# Predictions of a model fitted to DFT for materials that may not exist (not calculations)

formula & symmetry & method & electronic part of the relative permittivity (ε$_{el}$) \\
\hline
ZnBe$_{15}$O$_{16}$ & P$\bar{4}$m2 & ML-r2SCAN & 3.07 \\
NH4Sb4F13 & I-4 & ML-r2SCAN and HSE06 & 2.52 \\
AsPRu$_2$O$_8$ & Cmcm & ML-r2SCANh & 5.95 \\
EuHfF$_7$ & P2$_1$/m & ML-HSE06 & 2.28 \\